# Neural-network predictions for real and hypothetical materials (not simulated directly)

formula; space group; system; functional; remark; result
AlGaN (Al fraction 0.6875)/InAlN (In fraction 0.375) interface on AlN(10−10); -; -; ML-HSE06+SOC; this method failed a lab check; VBO (Al0.6875Ga0.3125N − In0.375Al0.625N) -0.65 eV
Si7BiP7Rh; P4/mmm, No. 123; -; ML-r2SCAN meta-GGA; -; plasma energy 3.72 eV
Ga4VPa (101); C2/m, No. 12; -; ML-r²SCAN+rVV10; -; γ_surf 1.55 J/m²
Mn5Ni3 (02-21); R-3m, No. 166; -; ML-r2SCAN meta-GGA; -; work function 4.07 eV
Ca3Ga2Ag50Pt7; I4/mmm; (213) surface; ML-RPBE; -; energy of adsorption of CO (GGA-RPBE) -1.28 eV
a-La–Nb–O (26.4 at.% La, 9.7 at.% Nb and 63.9 at.% O); -; -; ML-r²SCAN+rVV10; a learned potential made the glass; mass density (ρ) 5.90 g/cm3
HgSr2Ge2O7; P-42_1m, No. 113; -; ML-r2SCAN meta-GGA; without LO-TO splitting; maximum zone-center phonon frequency (no LO-TO splitting) 832 cm^-1
BeNa2Se2 (001); P-4m2, No. 115; from the bulk band edges; ML-r2SCAN meta-GGA; -; VBM depth below vacuum 3.22 eV
GeNb2O6; R3m, No. 160; -; ML-r2SCAN meta-GGA; -; static εr 39.0
Sn2InBi3Se8; C2/m, No. 12; Mn_In defect; ML-r²SCAN+rVV10 with HSE06 band edges; further charges may be stable; (0/−) CTL above the VBM 0.19 eV
Hf0.8Y0.2O1.16Sb0.5/4H-SiC interface; -; -; ML-r²SCAN with hybrid band edges; "a learned potential made the glass; this method failed a lab check"; electron tunneling barrier 0.06 eV
TaSrBaN3; C2/c, No. 15; Va_N[0] defect, N-rich growth conditions; ML-r2SCAN meta-GGA; -; formation energy E_f 3.66 eV
barium orthogermanate (Ba2GeO4); Pnma, No. 62; N_O defect; ML-r²SCAN with HSE06 band edges; further charges may be stable; (+/0) CTL above the VBM 1.91 eV
largely disordered AuTi/Al2O3 stack, with 2 O/nm² at the interface; -; -; ML-r2SCAN meta-GGA; a learned potential made the glass; work of adhesion Wad for rigid separation 2.70 J/m²
Ni(111) on LaScO3(010) (orthorhombic perovskite structure); -; -; ML-r²SCAN+rVV10 with HSE06 band edges; -; Schottky barrier to the conduction band 3.24 eV
Ta; Im-3m; dilute Sb solute; ML-r2SCAN meta-GGA; -; enthalpy of solution from the pure element -0.46 eV
AlYSr2Se5; P-1, No. 2; -; ML-r²SCAN+rVV10; -; average electron effective mass 0.56 m_e
Zn4VMgN5; P-1, No. 2; -; ML-r2SCAN meta-GGA; -; r2SCAN high-frequency relative permittivity 7.49
CuGaSc4NpS10; Imma, No. 74; -; ML-r2SCAN meta-GGA; -; direction-averaged phonon thermal conductivity of the isotopically pure crystal at 300 K from the Boltzmann transport equation with r2SCAN 4.0 W/m·K
hexagonal BeO(10-10) contacted by hexagonal NiAs(10-10); -; -; ML-r²SCAN+rVV10 with HSE06 band edges; this method failed a lab check; Schottky barrier to the conduction band 5.58 eV
BaB2Se6; Cmce, No. 64; Va_B defect, at the chemical potential limit most favorable to the defect; ML-r²SCAN with HSE06 band edges; further charges may be stable; midgap formation energy 1.07 eV
LaZn4/3C-SiC(110) Schottky contact; -; -; ML-r²SCAN with HSE06 band edges; this method failed a lab check; Schottky barrier to the conduction band 0.68 eV
film of C49 ZrSi2(010) on bcc W(110), fit 4; -; -; ML-r²SCAN+rVV10; this method failed a lab check; work of separation (WoS) 5.05 J/m²
amorphous Nb66Si27Zr7 oxide; -; -; ML-r²SCAN+rVV10; a learned potential made the glass; Young's modulus 64 GPa